Compound  Symmetry  System  Functional  Remark  Transition level above valence band (0/-1) [eV]
AgPSe2  #122  P_Se center  ML-HSE06  further charges may be stable  0.72
Ba2CeO8Sr2Ti  #156  N_O center  ML-r2SCAN with HSE06 band edges  further charges may be stable  1.77
ordered Mg2Al0.5Ga0.5NO2  #20  V_Mg center  ML-HSE06  further charges may be stable  1.35
brownmillerite-type Al2Ca2O5  -  Zn_Al center  ML-r2SCAN with HSE06 band edges  further charges may be stable  1.18
CaO8V2Zr  #119  Co_Zr center  ML-r2SCAN with HSE06 band edges  further charges may be stable  1.17
O6SiTe2  #14  Ca_Te center  ML-r2SCAN with HSE06 band edges  further charges may be stable  1.75
B4CaS7  #31  P_S center  ML-HSE06  further charges may be stable  1.08
Cu2Se4SnZn  #82  P_Se center  ML-r2SCAN with HSE06 band edges  further charges may be stable  0.12
ordered Ga0.875Al0.125As  #216  Mg_Al center  ML-r2SCAN with HSE06 band edges  further charges may be stable  0.03
Ga2SSi  #122  Cu_Si center  ML-HSE06  further charges may be stable  0.42
HfN2O12Se2Sn  #15  C_O center  ML-HSE06  further charges may be stable  3.40
In4MgP4Te  #1  V_P center  ML-DD-RSH-CAM  further charges may be stable  1.14
Na5AgP2  P63/mmc  P on Ag's site  ML-r2SCAN with HSE06 band edges  further charges may be stable  1.27
AgIn2PSe2  #119  Sn_P center  ML-r2SCAN+rVV10 with HSE06 band edges  further charges may be stable  0.44
SmOF  R-3m  Cd on Sm's site  ML-HSE06  further charges may be stable; 4f levels left out  0.99
ordered Ga0.25Al0.75Sb  #215  C_Sb center  ML-HSE06  further charges may be stable  0.05